Values estimated by a neural network for materials that may not exist

When orthorhombic Gd1 Hg1 Rb1 S3 [Cmcm, no. 63] is calculated with ML-r2SCAN and r2SCAN+rVV10, the ε_∞ is 5.03.

We ran ML-r2SCAN meta-GGA on amorphous LaHfAlON (23.7 at.% La, 12.2 at.% Hf, 2.3 at.% Al, 58.7 at.% O and 3.1 at.% N) (remark: a learned potential made the glass) and found that its static k value is 23.2.

When hexagonal Ag1 Ca1 F3 [P63/mmc, no. 194] is calculated with ML-r2SCAN meta-GGA, the electron effective mass is 0.60 mₑ.

We ran ML-r2SCAN meta-GGA on amorphous Ta66Si34 oxide (remark: a learned potential made the glass) and found that its static k value is 11.5.

When monoclinic Nb3 Pt3 Ti1 [P21/m, no. 11] is calculated with ML-r2SCAN meta-GGA, the bulk elastic modulus is 220 GPa.

We ran ML-r2SCAN meta-GGA on cubic Ge1 In1 O6 [Fm-3m, no. 225] and found that its bulk elastic modulus is 137 GPa.

We ran an ML model of a dielectric-dependent hybrid+SOC on a NaTaO3/PbHfO3 heterostructure, pseudomorphic on Ba0.5Sr0.5Hf0.25Sn0.75O3(001) (remark: this method failed a lab check) and found that its CBM of PbHfO3 relative to NaTaO3 is 0.33 eV.

We ran ML-r2SCAN+rVV10 on tetragonal Bi1 Br6 La1 Mo2 O6 [P4mm, no. 99] and found that its formation energy per atom is -1.73 eV per atom.